Approximate values: calculated results with some random noise added.

According to approximate r²SCAN+rVV10 with HSE06 band edges, the ΔEv (InSb relative to ZrGeTe4) for the InSb(110)/ZrGeTe4(010) interface equals 0.1 eV.
With approximate r²SCAN+rVV10 with HSE06 band edges, the ΔEv (Cu2CdGeS4 relative to AgAlSe2) for Pmn21 Cu2CdGeS4(110) on I-42d AgAlSe2(103) is about 1.1 eV.
Method: approximate r²SCAN+rVV10 with HSE06 band edges; property: ΔEv (LuNbO4 relative to HfO2); structure: C2/c LuNbO4(010) on Pca21 HfO2(100); value: -0.25 eV.
Approximate r²SCAN+rVV10 with HSE06 band edges | the Xe(110)/TiO2(101) [I41/amd] interface | ΔEv (Xe relative to TiO2) | about 1.0 eV
The approximate r²SCAN+rVV10 with HSE06 band edges number for the ΔEv (NdAlO3 relative to CdP2) of R-3c NdAlO3(01-12) on Pna21 CdP2(100) (remark: 4f levels left out) is -0.69 eV.
Property: ΔEv (InGaSb2 relative to RuSi); system: the InGaSb2(100) [zincblende (110)]/RuSi(100) interface; approximate r²SCAN+rVV10 with HSE06 band edges value: about 0.32 eV.
Note that the approximate r²SCAN+rVV10 with HSE06 band edges ΔEv (ZnGa2S4 relative to Zn2PN3) for I-4 ZnGa2S4(100) on Cmc21 Zn2PN3(100) is about -2.62 eV.
If you need the ΔEv (YScO3 relative to ZnAs) for the YScO3(001)/ZnAs(010) interface, approximate r²SCAN+rVV10 with HSE06 band edges gives about -2.91 eV.
Approximate r²SCAN+rVV10 with HSE06 band edges ΔEv (CaTiO3 relative to CdSe) for the CaTiO3(100)/cubic CdSe(110) interface: -1.9 eV.
For P3121 BaZnO2(10-10) on P63/mmc InGaO3(0001), the ΔEv (BaZnO2 relative to InGaO3) expected from approximate r²SCAN+rVV10 with HSE06 band edges is 0.62 eV.
Q: What is the approximate r²SCAN+rVV10 with HSE06 band edges ΔEv (As2Te3 relative to BaH2) for the As2Te3(100)/BaH2(001) interface? A: about 0.31 eV.
The approximate r²SCAN+rVV10 with HSE06 band edges prediction for the ΔEv (AlInAs2 relative to Li3N) of the AlInAs2(001) [zincblende (100)]/Li3N(10-10) interface is about 0.7 eV.
Method: approximate r²SCAN+rVV10 with HSE06 band edges; property: ΔEv (BAs relative to SrZrN2); structure: the BAs(110)/SrZrN2(10-14) interface; value: -0.29 eV.
